{"formula": "TiCoRuGa", "sg": "F-43m", "xc": "ML-PBEsol + SOC", "phonon-limited resistivity at 300 K [μΩ cm]": 23.1}
{"formula": "Ho2Hf2C3", "sg": "C2/m", "xc": "ML-DFT-r2SCAN", "phonon-limited resistivity at 300 K [μΩ cm]": 32.2}
{"formula": "Mg3Be9Co4Ni2", "sg": "P-3", "xc": "ML-DFT-r2SCAN", "phonon-limited resistivity at 300 K [μΩ cm]": 21.1}
{"formula": "Ge5Te2", "sg": "C2/c", "xc": "ML-DFT-r2SCAN", "phonon-limited resistivity at 300 K [μΩ cm]": 85}